Pd2Zn [Pmn21] was studied in ML-r2SCAN, where its visible light transmittance of a 10 nm film equals 25.5 %.